Neural-network predictions for real and hypothetical materials.

Task: estimate the ML-r2SCAN with HSE06 band edges result for Mo2N/ZnO(10-10) (remark: this method failed a lab check).
Answer: electron barrier 0.0 eV

Task: estimate the ML-r2SCAN with HSE06 band edges result for Ti2AlN/SiGe(001) (remark: this method failed a lab check).
Answer: electron barrier 0.6 eV

Task: estimate the ML-r2SCAN with HSE06 band edges result for PtSn2/Ga2AsP(001) (remark: this method failed a lab check).
Answer: electron barrier 1.2 eV

Task: estimate the ML-r2SCAN with HSE06 band edges result for HfOs on AlP(001) (remark: this method failed a lab check).
Answer: electron barrier 0.5 eV

Q: What does ML-r2SCAN with HSE06 band edges give for TaTe2/SiGe(001) (remark: this method failed a lab check)?
A: The electron barrier is 0.7 eV.

Q: What does ML-r2SCAN with HSE06 band edges give for Ta3Au/Ga2AsSb(110) (remark: this method failed a lab check)?
A: The electron barrier is 0.1 eV.

Q: What does ML-r2SCAN with HSE06 band edges give for Lu on Si(111) (remark: this method failed a lab check)?
A: The electron barrier is 0.2 eV.

Task: estimate the ML-r2SCAN with HSE06 band edges result for HfW2/Ge(111) (remark: this method failed a lab check).
Answer: electron barrier 0.5 eV

Q: What does ML-r2SCAN with HSE06 band edges give for VPt/Si(110), with Ge segregated at the interface (remark: this method failed a lab check)?
A: The electron barrier is 0.6 eV.

Q: What does ML-r2SCAN with HSE06 band edges give for ErAu on Si(111), with segregated In (remark: this method failed a lab check; 4f levels left out)?
A: The electron barrier is 0.4 eV.

Task: estimate the ML-r2SCAN with HSE06 band edges result for Zr2Ni on AlGaAs2(110) (remark: this method failed a lab check).
Answer: electron barrier 0.7 eV

Q: What does ML-r2SCAN with HSE06 band edges give for Zr2Ni on InP(001) (remark: this method failed a lab check)?
A: The electron barrier is 0.3 eV.

Task: estimate the ML-r2SCAN with HSE06 band edges result for Sc3FeC4/O-terminated diamond(111) (remark: this method failed a lab check).
Answer: electron barrier 3.8 eV

Task: estimate the ML-r2SCAN with HSE06 band edges result for Ir/H-terminated diamond(110) (remark: this method failed a lab check).
Answer: electron barrier 4.9 eV

Task: estimate the ML-r2SCAN with HSE06 band edges result for ScIr/β-Ga2O3(100) (remark: this method failed a lab check).
Answer: electron barrier 0.1 eV

Q: What does ML-r2SCAN with HSE06 band edges give for Ru2P on Si(111), with segregated Y (remark: this method failed a lab check)?
A: The electron barrier is 0.4 eV.

Q: What does ML-r2SCAN with HSE06 band edges give for Be4B/ZnO(0001) (remark: this method failed a lab check)?
A: The electron barrier is -0.9 eV.

Q: What does ML-r2SCAN with HSE06 band edges give for BePd/Si(110), with Be segregated at the interface (remark: this method failed a lab check)?
A: The electron barrier is 0.6 eV.

Q: What does ML-r2SCAN with HSE06 band edges give for Hf5Si3 on InGaP2(110) (remark: this method failed a lab check)?
A: The electron barrier is 0.8 eV.

Q: What does ML-r2SCAN with HSE06 band edges give for V2H/diamond(001) (remark: this method failed a lab check)?
A: The electron barrier is 3.8 eV.

Task: estimate the ML-r2SCAN with HSE06 band edges result for Ni3Si/SiGe(001) (remark: this method failed a lab check).
Answer: electron barrier 0.7 eV

Task: estimate the ML-r2SCAN with HSE06 band edges result for Ni2Ga3/Si(001) (remark: this method failed a lab check).
Answer: electron barrier 0.5 eV

Q: What does ML-r2SCAN with HSE06 band edges give for ScNi/O-terminated diamond(001) (remark: this method failed a lab check)?
A: The electron barrier is 3.6 eV.

Task: estimate the ML-r2SCAN with HSE06 band edges result for Nb2Se/Si(110) (remark: this method failed a lab check).
Answer: electron barrier 0.4 eV

Q: What does ML-r2SCAN with HSE06 band edges give for Pt3In/N-terminated diamond(110) (remark: this method failed a lab check)?
A: The electron barrier is 2.4 eV.

Task: estimate the ML-r2SCAN with HSE06 band edges result for ScIr/O-terminated diamond(111) (remark: this method failed a lab check).
Answer: electron barrier 4.3 eV

Q: What does ML-r2SCAN with HSE06 band edges give for LaS/Ge(110) (remark: this method failed a lab check)?
A: The electron barrier is 0.7 eV.

Q: What does ML-r2SCAN with HSE06 band edges give for PdZn/GaN(000-1) (remark: this method failed a lab check)?
A: The electron barrier is 1.9 eV.

Q: What does ML-r2SCAN with HSE06 band edges give for Cr3Ge on InAlP2(110) (remark: this method failed a lab check)?
A: The electron barrier is 1.0 eV.

Q: What does ML-r2SCAN with HSE06 band edges give for AuGa2/AlN(10-10) (remark: this method failed a lab check)?
A: The electron barrier is 2.6 eV.

Q: What does ML-r2SCAN with HSE06 band edges give for TiSe/Si(001), with O segregated at the interface (remark: this method failed a lab check)?
A: The electron barrier is 0.5 eV.

Q: What does ML-r2SCAN with HSE06 band edges give for Tb/AlGaN2(10-10) (remark: this method failed a lab check; 4f levels left out)?
A: The electron barrier is 1.6 eV.